Machine-learning estimates, not calculations

## trigonal SrMg<sub>2</sub>As<sub>2</sub>(0001) on monoclinic HfSe<sub>3</sub>(001)
ML-predicted r²SCAN+rVV10 results
work per unit area to separate the interface into two free surfaces: 0.6 J/m2

## hexagonal Nb<sub>2</sub>GaC(0001) on trigonal Sm<sub>2</sub>O<sub>2</sub>S(0001)
ML-predicted r²SCAN+rVV10 results
remark: this method failed a lab check: work of separation
work per unit area to separate the interface into two free surfaces: 2.6 J/m2

## cubic LaPd<sub>3</sub>(110) on hexagonal V<sub>2</sub>AlC(10-10)
ML-predicted r²SCAN+rVV10 results
work per unit area to separate the interface into two free surfaces: 2.9 J/m2

## I-42d CuGaSe2(101) on Pm-3m PbTiO3(110)
ML-predicted r²SCAN+rVV10 results
work per unit area to separate the interface into two free surfaces: 0.7 J/m2

## monoclinic ZrTe<sub>3</sub>(001) on cubic Mg<sub>2</sub>Sn(110)
ML-predicted r²SCAN+rVV10 results
remark: this method failed a lab check: work of separation
work per unit area to separate the interface into two free surfaces: 0.5 J/m2

## hexagonal WC(10-10) on orthorhombic Si<sub>2</sub>N<sub>2</sub>O(110)
ML-predicted r²SCAN+rVV10 results
remark: this method failed a lab check: work of separation
work per unit area to separate the interface into two free surfaces: 1.8 J/m2

## tetragonal PdHg(101) on trigonal SnS<sub>2</sub>(0001)
ML-predicted r²SCAN+rVV10 results
remark: this method failed a lab check: work of separation
work per unit area to separate the interface into two free surfaces: 0.7 J/m2

## cubic Al(110) on cubic Ge(100)
ML-predicted r²SCAN+rVV10 results
remark: this method failed a lab check: work of separation
work per unit area to separate the interface into two free surfaces: 2.1 J/m2

## orthorhombic PtGe(001) on rhombohedral CdCN<sub>2</sub>(11-20)
ML-predicted r²SCAN+rVV10 results
remark: this method failed a lab check: work of separation
work per unit area to separate the interface into two free surfaces: 1.1 J/m2

## shcherbinaite-structured V<sub>2</sub>O<sub>5</sub>(001)–Ga(010) interface
ML-predicted r²SCAN+rVV10 results
remark: this method failed a lab check: a work of adhesion's change between two substrates
reversible work per unit area to separate the interface into two free surfaces: 1 J/m2

## hexagonal Nb<sub>2</sub>AlC(0001) on cubic ErMg(100)
ML-predicted r²SCAN+rVV10 results
work per unit area to separate the interface into two free surfaces: 3.1 J/m2

## cubic Au(100) on cubic SrTe(100)
ML-predicted r²SCAN+rVV10 results
remark: this method failed a lab check: work of separation
work per unit area to separate the interface into two free surfaces: 1.1 J/m2

## cubic MgAl<sub>2</sub>O<sub>4</sub>(110) on cubic BeS(110)
ML-predicted r²SCAN+rVV10 results
work per unit area to separate the interface into two free surfaces: 1.4 J/m2

## Pm-3m YZn(100) on P-3m1 Zr5Te6(11-20)
ML-predicted r²SCAN+rVV10 results
work per unit area to separate the interface into two free surfaces: 2.1 J/m2

## cubic TiC(100) on cubic C(111)
ML-predicted r²SCAN+rVV10 results
remark: this method failed a lab check: work of separation
work per unit area to separate the interface into two free surfaces: 4 J/m2

## VSi-terminated A15-structured V<sub>3</sub>Si(001)–AgMg(110) interface
ML-predicted r²SCAN+rVV10 results
remark: this method has passed no lab check, and failed one on pairs that react
reversible work per unit area to separate the interface into two free surfaces: 2.6 J/m2

## cubic TaN(100) on orthorhombic BaCl<sub>2</sub>(100)
ML-predicted r²SCAN+rVV10 results
remark: this method failed a lab check: work of separation
work per unit area to separate the interface into two free surfaces: 0.6 J/m2

## Pm-3m VRh3(100) on I41md TaP(001)
ML-predicted r²SCAN+rVV10 results
work per unit area to separate the interface into two free surfaces: 5.3 J/m2

## R-3m PtCoO2(0001) on Cmce FeSi2(201)
ML-predicted r²SCAN+rVV10 results
remark: this method failed a lab check: work of separation
work per unit area to separate the interface into two free surfaces: 5.5 J/m2

## hexagonal ZrNi<sub>3</sub>(0001) on trigonal HfTe<sub>2</sub>(0001)
ML-predicted r²SCAN+rVV10 results
work per unit area to separate the interface into two free surfaces: 1.3 J/m2

## scheelite-structured LiYF<sub>4</sub>(112)–Al(111) interface
ML-predicted r²SCAN+rVV10 results
remark: this method failed a lab check: a work of adhesion's change between two substrates
reversible work per unit area to separate the interface into two free surfaces: 0.4 J/m2

## hexagonal Zr<sub>2</sub>InN(0001) on cubic Rb<sub>2</sub>S(111)
ML-predicted r²SCAN+rVV10 results
remark: this method failed a lab check: work of separation
work per unit area to separate the interface into two free surfaces: 0.4 J/m2

## hexagonal AuSn(10-10) on cubic LaZn(100)
ML-predicted r²SCAN+rVV10 results
work per unit area to separate the interface into two free surfaces: 2.4 J/m2

## cubic potassium hexachloroplatinate (110)/cubic magnesium stannide (110) junction
ML-predicted r²SCAN+rVV10 results
work per unit area to separate the interface into two free surfaces: 0.7 J/m2